Task: estimate the ML-r2SCAN+rVV10 result for melt-quenched amorphous Si$_{0.77}$Al$_{0.16}$Hf$_{0.07}$O$_{1.92}$ (remark: a learned potential made the glass).
Answer: ΔE$_{form}$ -3.03 eV atom⁻¹